Rh9Ru6FeZn6 [No. 38] by ML-r²SCAN -> absorption cross section per unit volume of a small sphere in water from 700 to 1350 nm 2.55 μm²/μm³
Al4Ti5SiC3 [No. 99] by ML-r²SCAN -> absorption cross section per unit volume of a small sphere in water from 700 to 1350 nm 4.91 μm²/μm³
Rh5InGa4 [P4/mmm] by ML-r²SCAN -> absorption cross section per unit volume of a small sphere in water from 700 to 1350 nm 6.88 μm²/μm³
RhNi3Zn2 [No. 166] by ML-r²SCAN -> absorption cross section per unit volume of a small sphere in water from 700 to 1350 nm 3.84 μm²/μm³